Estimated by a model fitted to DFT

- beta-Ga2O3, nearest-neighbor pair of Sc on the Ga site and S replacing an O atom: ML-predicted HSE06 binding energy (positive if they attract) (S_O(+4) + Sc_Ga(0) + h⁺ → S_O–Sc_Ga(+5)) 0.24 eV
- InP [F-43m], Ru migration by the interstitial mechanism, zinc-blende, charge +1: ML-predicted r2SCAN hopping barrier for long-range diffusion 0.86 eV
- α-quartz SiO2, As occupying one Si site immediately neighbouring an extra Na atom between lattice sites: ML-HSE06 (remark: shallow levels aren't counted) transition level above valence band (0/-2) 7.19 eV
- bixbyite Y2O3, Ga_Y-P_O pair: ML-HSE06 binding energy of the complex formed via Ga_Y(0) + P_O(+5) → Ga_Y–P_O(+5) 2.4 eV
- zinc-blende CdTe [F-43m], As-on-Te substitution and a single Li interstitial side by side: surrogate HSE06 fixed-charge binding energy (q = 0) 0.5 eV
- alpha-Al2O3, first-neighbour pair formed by the La-on-Al substitution and the Sr_Al substitutional defect: estimated HSE06 energy gain upon La_Al(+1) + Sr_Al(+1) → La_Al–Sr_Al(+2) 0.43 eV
- 4H-SiC, B_C substitution next to Zn substituting for C: ML-estimated HSE06 (remark: shallow levels aren't counted) depth of the 0/-1 level below the CBM 1.99 eV
- LiTaO3 [R3c], +2 state of the Pt interstitial, rhombohedral: ML-predicted r2SCAN hopping barrier for long-range diffusion 2.11 eV
- rutile GeO2 [P42/mnm], Y substituting for Ge and one Te atom in place of a host O atom on neighbouring sites: estimated HSE06 (remark: shallow levels aren't counted) +5/+3 level relative to the VBM 0.63 eV
- wurtzite AlN, vacancy on the Al site next to the Al vacancy: surrogate HSE06 fixed-charge binding energy (q = -2) 0.53 eV
- hexagonal La2O3, C_La-Ga_La complex: ML-HSE06 (remark: shallow levels aren't counted) +4/+3 level relative to the VBM 0.35 eV
- diamond-cubic Ge [Fd-3m], interstitial H next to interstitial Li: ML-estimated HSE06 binding energy (positive if they attract) (H_i(-1) + Li_i(+1) → H_i–Li_i(0)) 0.92 eV
- zinc-blende AlAs, interstitial Cu next to interstitial H: surrogate HSE06 binding energy (positive if they attract) (Cu_i(+1) + H_i(+1) → Cu_i–H_i(+2)) -0.18 eV
- CuAu-I ordered InGaAs2, carbon in place of one arsenic atom next to substitutional lithium on the indium sublattice, an ordered alloy: ML-HSE06 (remark: shallow levels aren't counted) 0/-1 thermodynamic level (from VBM) 0.12 eV
- InGaZnO4 [P2/m], Ta_Ga substitution beside Ca replacing an In atom, an ordered alloy: estimated HSE06 binding energy of the complex formed via Ca_In(-1) + Ta_Ga(+2) → Ca_In–Ta_Ga(+1) 0.71 eV
- fcc gold [Fm-3m], vacancy-mediated vanadium diffusion on the Au sublattice: ML-predicted r²SCAN migration barrier 0.69 eV
- monoclinic ZrO2, Ba_Zr-W_Zr pair: ML-HSE06 pair binding energy for a Fermi level at the conduction band's bottom -0.22 eV
- diamond, Na replacing a C atom paired with Se replacing a C atom: ML-HSE06 binding energy of the pair in charge state 0 5.88 eV
- MgO [Fm-3m], -1 state of diffusing Ga interstitials, rock-salt: surrogate r2SCAN migration barrier 0.86 eV
- Cu2O, interstitial Pd carrying total charge 0, cuprite: ML-r2SCAN migration energy 0.56 eV
- zinc-blende ZnSe, vacancy-assisted Sr on Zn sites (with V_Zn), q = -2: ML-predicted r2SCAN migration barrier 1.81 eV
- silicon, Ag_Si-Ga_Si pair: ML-predicted HSE06 (remark: shallow levels aren't counted) transition level below conduction band (+1/0) 1.02 eV
- ZnO [P63mc], Ru_int with charge +1, wurtzite: ML-estimated HSE06 kinetic barrier to long-range diffusion 0.99 eV
- monoclinic HfO2, interstitial Co and In substituting for Hf side by side: ML-HSE06 defect-pair binding energy for In_Hf(-1) + Co_i(+1) → In_Hf–Co_i(0) 0.47 eV
- cubic BN, substitutional Ti on the B site with a single F interstitial as its nearest neighbour: ML-predicted HSE06 pair binding energy at total charge -2 0.74 eV
- TiO2, Ti-site Ni with an adjacent Ti vacancy in the -2 charge state, anatase: ML-estimated r2SCAN hopping barrier for long-range diffusion 2.24 eV
- zinc-blende GaP, Si_Ga-Zr_Ga pair: ML-estimated HSE06 pair binding energy for a Fermi level at mid-gap -0.28 eV
- zircon-type HfSiO4, 1NN complex of the Ge-on-Si substitution with B occupying one Si site: estimated HSE06 binding energy (positive if they attract) (B_Si(+1) + Ge_Si(0) → B_Si–Ge_Si(+1)) 0.24 eV
- orthorhombic Si2N2O, substitutional Ba on the Si sublattice paired with Cl substituting for O: estimated HSE06 (remark: shallow levels aren't counted) location of ε(+2/+1) above the valence band edge 0.05 eV
- HfZrO4 [Pc], first-neighbour pair formed by the Sc_Zr substitutional defect and the Re_Zr substitutional defect, an ordered alloy: estimated HSE06 (remark: shallow levels aren't counted) -2/-3 level, VBM-referenced 4.99 eV
- zinc-blende SiGe [F-43m], Na occupying one Ge site directly beside a single N interstitial, an ordered alloy: estimated HSE06 pair binding energy at total charge -1 1.37 eV
- CaF2 [Fm-3m], migration of interstitial S, fluorite-type, charge +2: estimated r2SCAN migration barrier 1.29 eV